Properties predicted by machine learning for possibly hypothetical materials (not simulated directly)

Formula	Method	Remark	Threshold voltage shift [V]
amorphous SiO2/HfO2 with an oxide layer of 75% Ac and 25% Pb	ML-r2SCAN meta-GGA	a learned potential made the glass; this method failed a lab check; the HfO2 is largely crystalline	-0.758
a-SiO2/a-HfO2 (oxide layer: 75% Bi + 25% B)	ML-r2SCAN meta-GGA	a learned potential made the glass; this method failed a lab check; the HfO2 is largely crystalline	-0.702